Surrogate-model predictions for known or invented materials.

When a-In0.7Si0.3O1.65/SiGe3 is calculated with ML-r2SCAN with hybrid band edges (remark: a learned potential made the glass; this method failed a lab check), the conduction band discontinuity (In0.7Si0.3O1.65 relative to SiGe3) is -0.17 eV. When a-Hf0.9Lu0.1O1.95/InGaAs2 is calculated with ML-r2SCAN with hybrid band edges (remark: a learned potential made the glass; this method failed a lab check), the conduction band discontinuity (Hf0.9Lu0.1O1.95 relative to InGaAs2) is 2.89 eV. We ran ML-r2SCAN with hybrid band edges on a-Nd2Si2O7/single-layer MoS2 (remark: a learned potential made the glass; this method failed a lab check; 4f levels left out) and found that its conduction band discontinuity (Nd2Si2O7 relative to MoS2) is 3.22 eV. We ran ML-r2SCAN with hybrid band edges on a-Ga0.7Y0.3O1.29N0.14/GaN (remark: a learned potential made the glass; this method failed a lab check) and found that its conduction band discontinuity (Ga0.7Y0.3O1.29N0.14 relative to GaN) is 0.68 eV. We ran ML-r2SCAN with hybrid band edges on a-Mg0.8Nd0.2O1.1/Si (remark: a learned potential made the glass; this method failed a lab check; 4f levels left out) and found that its conduction band discontinuity (Mg0.8Nd0.2O1.1 relative to Si) is 1.55 eV. We ran ML-r2SCAN with hybrid band edges on a-Ga0.7Hf0.3O1.65/InAs (remark: a learned potential made the glass; this method failed a lab check) and found that its conduction band discontinuity (Ga0.7Hf0.3O1.65 relative to InAs) is 2.03 eV. We ran ML-r2SCAN with hybrid band edges on amorphous SrZrO3 on monolayer WS2 (remark: a learned potential made the glass; this method failed a lab check) and found that its conduction band discontinuity (SrZrO3 relative to WS2) is 3.16 eV. We ran ML-r2SCAN with hybrid band edges on a-Ti0.6Hf0.4O1.71N0.19/GaSb (remark: a learned potential made the glass; this method failed a lab check) and found that its conduction band discontinuity (Ti0.6Hf0.4O1.71N0.19 relative to GaSb) is 0.98 eV.